Machine-learning estimates, not calculations

According to estimated r²SCAN+rVV10, Pnma Pt2Ge3(100) on P21/m V2O5(001) (remark: this method failed a lab check: work of separation) has an ideal work of separation of 1.66 J/m². According to estimated r²SCAN+rVV10, Fd-3m TiW(111) [bcc (111)] on P63/mmc NbSe2(0001) has an ideal work of separation of 2.79 J/m². According to estimated r²SCAN+rVV10, Y3Ge5(011) on ZrH2(101) has an ideal work of separation of 1.97 J/m². At the estimated r²SCAN+rVV10 level, VNi3(101) on Ag2F(10-10) shows an ideal work of separation of 3.1 J/m². According to estimated r²SCAN+rVV10, BiO2(100) on AlNbO4(20-1) has an ideal work of separation of 0.65 J/m². According to estimated r²SCAN+rVV10, Ni3S2(10-11) on LaPd3(110) has an ideal work of separation of 2.14 J/m². According to estimated r²SCAN+rVV10, Cu2S(100) on InS(010) has an ideal work of separation of 0.62 J/m². At the estimated r²SCAN+rVV10 level, Nb3Au(100) on InGaN2(010) [wurtzite (10-10)] (remark: this method failed a lab check: work of separation) shows an ideal work of separation of 3.57 J/m². At the estimated r²SCAN+rVV10 level, Fm-3m Al(100) on P-421m BaTe3(001) (remark: this method failed a lab check: work of separation) shows an ideal work of separation of 0.99 J/m². At the estimated r²SCAN+rVV10 level, BaS(100) on CaMnO3(010) shows an ideal work of separation of 1.27 J/m². At the estimated r²SCAN+rVV10 level, PaAs2(001) on NaBiO3(0001) (remark: this method failed a lab check: work of separation) shows an ideal work of separation of 4.62 J/m². According to estimated r²SCAN+rVV10, Pm-3m NbRh3(110) on Cmc21 Sr2Nb2O7(010) (remark: this method failed a lab check: work of separation) has an ideal work of separation of 1.79 J/m². At the estimated r²SCAN+rVV10 level, Hf2N2S(0001) on SrMg2Bi2(0001) shows an ideal work of separation of 0.83 J/m². At the estimated r²SCAN+rVV10 level, F-43m NiMnSb(110) on I4/mmm SnF4(001) (remark: this method failed a lab check: work of separation) shows an ideal work of separation of 1.03 J/m². At the estimated r²SCAN+rVV10 level, TaMoN(001) on Ag(100) shows an ideal work of separation of 1.58 J/m². At the estimated r²SCAN+rVV10 level, TiGe2(010) on Nd(0001) shows an ideal work of separation of 2.41 J/m². At the estimated r²SCAN+rVV10 level, Pnma TiSi(110) on Imma Zn2SnO4(100) [spinel (110)] (remark: this method failed a lab check: work of separation) shows an ideal work of separation of 2.03 J/m². At the estimated r²SCAN+rVV10 level, Fd-3m Ca2Nb2O7(110) on C2221 Y3TaO7(100) shows an ideal work of separation of 2.5 J/m². According to estimated r²SCAN+rVV10, VB(010) on CrSi2(10-10) (remark: this method failed a lab check: work of separation) has an ideal work of separation of 4.82 J/m². At the estimated r²SCAN+rVV10 level, Pnma Sb2S3(100) on I4/mmm BaO2(001) shows an ideal work of separation of 0.3 J/m². According to estimated r²SCAN+rVV10, Cu(111) on ScB2(11-20) has an ideal work of separation of 3.51 J/m². At the estimated r²SCAN+rVV10 level, Mo2N(001) on Hf2Si(101) shows an ideal work of separation of 3.52 J/m². At the estimated r²SCAN+rVV10 level, Pt3Ge2(101) on Cd2GeAs4(001) (remark: this method failed a lab check: work of separation) shows an ideal work of separation of 1.23 J/m². At the estimated r²SCAN+rVV10 level, Nb3S4(11-20) on LuPd(100) shows an ideal work of separation of 2.48 J/m².